Calculated results with some random noise added

compound  symmetry  system  theory  remark  result
monoclinic HfO2  P21/c  C on O's site next to interstitial F  approximate HSE06  the host may rearrange around C_O–F_i(-1); C_O–F_i can rearrange into a lower defect  0/-1 level relative to the VBM 3.35 eV
4H-SiC  -  complex of beryllium at a silicon site and a phosphorus atom occupying a carbon site  approximate HSE06  -  energy of the +1/0 transition above the valence band top 0.6 eV
HfZrO4  Pc  Sr on the Hf site paired with Ta substituting for Hf, an ordered alloy  approximate HSE06  some electrons of Sr_Hf–Ta_Hf(-5) may be the host's own; Sr_Hf–Ta_Hf(-5) may not be converged  -3/-5 charge-state transition energy above the VBM 4.8 eV
alpha-Al2O3  R-3c  Li atom occupying an Al site  approximate HSE06  the host may rearrange around Li_Al(+2); the host may rearrange around Li_Al(+1)  +2/+1 level relative to the VBM -0.18 eV